# Predictions of a model fitted to DFT for possibly hypothetical materials (not calculations)

ML-r2SCAN+U run on tetragonal Sr3Cr2O6 (I4/mmm, #139) finished: incompressibility = 124 GPa
ML-r2SCAN+rVV10 with HSE06 band edges run on Cmc2_1 Si2N2O (010)/F-43m AlAs (110) heterointerface finished: valence-band offset (Si2N2O minus AlAs) = -1.7 eV
ML-DFT-r2SCAN run on orthorhombic Ga4O2(BO4)(BO3) (Cmc2_1, #36), temperature: 300 finished: mean κ_lat at room temperature with no phonon–isotope scattering (r2SCAN phonon BTE) = 5 W/m-K
ML-r2SCAN with HSE06 band edges run on monoclinic dysprosium oxymolybdate (P2/c, #13), native O interstitial (remark: further charges may be stable; 4f levels left out) finished: (1+/0) thermodynamic transition level above the valence band edge = 1.3 eV
ML-DFT-r2SCAN run on amorphous K72B28 oxide (remark: a learned potential made the glass) finished: dielectric constant κ (static) = 8
ML-r2SCAN+rVV10 run on triclinic germanium dibromide (P-1, #2) finished: incompressibility = 12 GPa
ML-DFT-r2SCAN run on monoclinic Na3Ba2TaN4 (C2/c, #15) finished: static relative permittivity = 15
ML-DFT-r2SCAN run on Sr5Hf5P10S16O24 (P21/m) (remark: without LO-TO splitting) finished: highest phonon wavenumber at q = 0 (without LO–TO splitting) = 1185 cm-1
ML-DFT-HSE06 run on monoclinic Mg5Si3O11 (C2/m, #12), neutral vacant O site, O-rich finished: formation energy E_f = 6.1 eV
ML-r2SCAN+rVV10 with HSE06 band edges run on Pmmn Cu3Al(100) on P42/mnm ZnSb2O6(101) (remark: this method failed a lab check) finished: Schottky barrier to the conduction band = -0.3 eV
ML-r2SCAN with HSE06 band edges run on stannite-type copper magnesium tin sulfide, vanadium atom occupying a Mg lattice site (remark: further charges may be stable) finished: (1+/0) thermodynamic transition level above the valence band edge = 1.0 eV
ML-DFT-r2SCAN run on orthorhombic ScPtGa2 (Cmcm, #63), (0 1 0) surface plane finished: E_vac − EF = 3.8 eV
an ML model of a dielectric-dependent hybrid + spin-orbit coupling run on Sr0.5Pb0.5SnO3/SrSnO3 on KTaO3(001) (remark: this method failed a lab check) finished: valence-band offset (Sr0.5Pb0.5SnO3 minus SrSnO3) = 1.2 eV
ML-DFT-r2SCAN run on monoclinic TlAgSiS4 (P2_1, #4), (0 0 1) surface plane finished: ionization potential (IP) = 5.6 eV
ML-r2SCAN+rVV10 run on tetragonal Nb2Mo (I4/mmm, #139), (1 0 3) surface plane finished: E_vac − EF = 4.6 eV
ML-DFT-r2SCAN run on hexagonal RaMo3Te3 (P6_3/m, #176), neutral vacant Mo site, Mo-rich finished: formation energy E_f = 1.4 eV
ML-r2SCAN+U and HSE06 run on monoclinic Sr4Ce12Co2Cl12O17 (P2_1, #4) finished: ε∞ = 3.8
ML-DFT-r2SCAN run on monoclinic Ti4Ir2In5 (P2/m, #10), (0 0 1) surface plane finished: E_surf = 1.2 J m⁻²
ML-DFT-r2SCAN run on trigonal NaSr2LaF8 (P-31c, #163), (0001) surface plane finished: ionization potential (IP) = 8.0 eV
ML-DFT-r2SCAN run on tetragonal B2AsP (I-42d, #122), (1 0 0) surface plane finished: E_surf = 1.9 J m⁻²
ML-r2SCAN+rVV10 with HSE06 band edges run on fluorite-structured BaF2 (111) covered by Ag (001) finished: Schottky barrier to the conduction band = 3.4 eV
ML-r2SCAN+rVV10 run on tetragonal SbIn2Se4 (P4/nnc, #126), (2 1 0) surface plane, from the bulk band edges finished: ionization potential (IP) = 5.8 eV
ML-r2SCAN+rVV10 run on F-43m AlAs (100) covered by Fm-3m Cu (100), fit 2 (remark: this method failed a lab check) finished: work of separation W_sep = 2.1 J m⁻²
ML-DFT-r2SCAN run on amorphous hafnium lanthanum aluminum zirconium oxynitride (La/(Hf+La+Al+Zr) = 0.31, Al/(Hf+La+Al+Zr) = 0.25, Zr/(Hf+La+Al+Zr) = 0.07, N/(N+O) = 0.4) (remark: a learned potential made the glass) finished: dielectric constant κ (static) = 21